# Output of a DFT surrogate

ML-DFT-r2SCAN run on Ga2GeSi2Te3 (P-3m1) finished: predicted VBM–CBM gap = 0.4 eV